Estimated by a model fitted to DFT

Formula, Space group, Case, Functional, Remark, Result
Si, -, Cl–Li complex (Cl_i–Li_i), ML-estimated DFT-HSE06, -, "pairing energy ((Cl_i-Li_i) (q = +1) from Cl_i (q = 0) + Li_i (q = +1), energy released on pairing) 0.36 eV"
wurtzite ZnO, P63mc, C on O's site next to P on Zn's site, ML-estimated DFT-HSE06, -, "pairing energy ((C_O-P_Zn) (q = 0) from C_O (q = -1) + P_Zn (q = +1), energy released on pairing) 2.03 eV"
Si2N2O, Cmc21, Ag on Si's site next to Mg on Si's site, ML-predicted DFT-HSE06, -, "pairing energy ((Ag_Si-Mg_Si) (q = -4) from Ag_Si (q = -2) + Mg_Si (q = -2), energy released on pairing) -1.56 eV"
GaSb, -, Ge–Sr complex (GeGa–SrGa), surrogate DFT-HSE06, -, "pairing energy (neutral pair from neutral constituents, energy released on pairing) 1.03 eV"
C, Fd-3m, interstitial F next to interstitial N, estimated DFT-HSE06, -, "pairing energy (neutral pair from neutral constituents, energy released on pairing) 4.14 eV"
monoclinic HfO2, "P2_1/c, no. 14", F–Nb complex (FO–NbHf), ML-predicted DFT-HSE06, shallow levels aren't counted, E_CBM - E(+/0) 1.57 eV
In2O3, Ia-3, "Nb migration by the interstitial mechanism, bixbyite, charge +3", ML-predicted DFT-r2SCAN, -, migration barrier 1.73 eV
Ge, -, B–Ni complex (B_Ge–Ni_i), ML-DFT-HSE06, shallow levels aren't counted, E(0/-) - E_VBM 0.12 eV
4H-SiC, "P63mc, #186", Mn atom occupying a C lattice site adjacent to a Sn atom occupying a Si lattice site, surrogate DFT-HSE06, -, "pairing energy ((Mn_C-Sn_Si) (q = 0) from Mn_C (q = 0) + Sn_Si (q = 0), energy released on pairing) 0.27 eV"
HfSiO4, "I4_1/amd, no. 141", Cd–vacancy complex (CdHf–VHf), surrogate DFT-HSE06, shallow levels aren't counted, E_CBM - E(-/2-) 5.58 eV
monoclinic ZrO2, -, Be–vacancy complex (BeZr–VZr), ML-estimated DFT-HSE06, -, "pairing energy (neutral pair from neutral constituents, energy released on pairing) 1.47 eV"
cuprite (Cu2O), -, F–F complex (FO–FO), estimated DFT-HSE06, -, "pairing energy (neutral pair from neutral constituents, energy released on pairing) 0.51 eV"